Machine-learning estimates, not calculations

At the ML-estimated r²SCAN+rVV10 level, FeNi (001) (P4/mmm) on top of CoGa (110) (Pm-3m) shows an ideal work of separation (W_sep) of 4.1 J/m^2. At the ML-estimated r²SCAN+rVV10 level, Fm-3m HgPo(100) on P42/mnm MoO2(001) shows an ideal work of separation (W_sep) of 1.3 J/m^2. At the ML-estimated r²SCAN+rVV10 level, I4/mmm Y2BiO2(103) on Im-3m Fe(100) shows an ideal work of separation (W_sep) of 2.1 J/m^2. According to ML-estimated r²SCAN+rVV10, Ru5Si3 (100) (Pbam) on top of HoRh (111) (Pm-3m) has an ideal work of separation (W_sep) of 4.1 J/m^2. According to ML-estimated r²SCAN+rVV10, VB (010) (Cmcm) on top of RbI (110) (Fm-3m) (remark: this method failed a lab check: work of separation) has an ideal work of separation (W_sep) of 0.6 J/m^2. At the ML-estimated r²SCAN+rVV10 level, BiVO4 (010) (C2/c) on top of Ag3PO4 (110) (P-43n) shows an ideal work of separation (W_sep) of 0.7 J/m^2. According to ML-estimated r²SCAN+rVV10, P63/mmc AuSn(10-10) on Fm-3m YSe(100) has an ideal work of separation (W_sep) of 1.1 J/m^2. According to ML-estimated r²SCAN+rVV10, MoN (10-10) (P6_3mc) on top of Ra (100) (Im-3m) has an ideal work of separation (W_sep) of 1.2 J/m^2. According to ML-estimated r²SCAN+rVV10, YB2 (10-10) (P6/mmm) on top of Ga (100) (Cmce) has an ideal work of separation (W_sep) of 2.8 J/m^2. At the ML-estimated r²SCAN+rVV10 level, Os (10-10) (P6_3/mmc) on top of Ca3GeO (121) (Imma) (remark: this method failed a lab check: work of separation) shows an ideal work of separation (W_sep) of 2.2 J/m^2. According to ML-estimated r²SCAN+rVV10, LaPt2 (100) (Fd-3m) on top of Ni3Ge (100) (Pm-3m) has an ideal work of separation (W_sep) of 3.6 J/m^2. At the ML-estimated r²SCAN+rVV10 level, Ir2P (110) (Fm-3m) on top of SrHg (110) (Pm-3m) shows an ideal work of separation (W_sep) of 2.8 J/m^2. According to ML-estimated r²SCAN+rVV10, B (10-11) (R-3m) on top of OsP2 (010) (Pnnm) has an ideal work of separation (W_sep) of 3.7 J/m^2. At the ML-estimated r²SCAN+rVV10 level, LaScO3 (100) (Pnma) on top of HgCdTe2 (100) (P-4m2) [zincblende (110)] shows an ideal work of separation (W_sep) of 0.5 J/m^2. At the ML-estimated r²SCAN+rVV10 level, MoO2 (010) (P2_1/c) on top of Nb (111) (Im-3m) shows an ideal work of separation (W_sep) of 3.4 J/m^2. According to ML-estimated r²SCAN+rVV10, P6/mmm LaZn5(11-21) on P21/c MoO2(010) has an ideal work of separation (W_sep) of 1.7 J/m^2.